ML-r2SCAN+U gives Fe1 Ho1 O6 Te1 (space group Pm, #6) a specific heat at constant volume at 298 K of 0.378 kJ/(kg K). ML-r2SCAN+U predicts that In6 Mg1 Mo1 O12 (space group P1̄, #2) has a specific heat at constant volume at 298 K of 0.392 kJ/(kg K). ML-r2SCAN+rVV10 gives K8HfSb4 (space group Fd-3m) a specific heat at constant volume at 298 K of 0.323 kJ/(kg K). ML-r²SCAN gives C2 Cs11 N13 O13 (space group P2₁, #4) a specific heat at constant volume at 298 K of 0.380 kJ/(kg K). ML-r²SCAN gives Ba1 Gd2 O5 Zn1 (space group Pnma, #62) a specific heat at constant volume at 298 K of 0.320 kJ/(kg K). ML-r²SCAN predicts that Al4 F15 Rh1 (space group R32, #155) has a specific heat at constant volume at 298 K of 0.766 kJ/(kg K). ML-r²SCAN gives Cu1 Li1 O4 P1 (space group P3̄1c, #163) a specific heat at constant volume at 298 K of 0.716 kJ/(kg K). ML-r2SCAN+U gives Ag1 Cr1 O6 Se2 (space group Pna2₁, #33) a specific heat at constant volume at 298 K of 0.461 kJ/(kg K). ML-r²SCAN gives CaSO3 (space group P21/c) a specific heat at constant volume at 298 K of 0.750 kJ/(kg K). ML-r2SCAN+rVV10 predicts that Cs2NbSe2Br4 (space group I4/mmm) has a specific heat at constant volume at 298 K of 0.261 kJ/(kg K). ML-r²SCAN predicts that Ag2 Ba1 S11 V1 Zn2 (space group P2/c, #13) has a specific heat at constant volume at 298 K of 0.435 kJ/(kg K). ML-r2SCAN+U predicts that Bi4 Ga8 Hf1 O20 (space group P3̄c1, #165) has a specific heat at constant volume at 298 K of 0.339 kJ/(kg K).